Estimates for ideal, clean interfaces

I4/mcm Mo2B(001) on P63/mmc MnAs(10-10) by surrogate r2SCAN+rVV10 → work of separation per unit area 3.3 J m⁻²
Im-3m W(110) on Cmcm KCuO2(110) by surrogate r2SCAN+rVV10 (remark: this method failed a lab check: work of separation) → work of separation per unit area 0.4 J m⁻²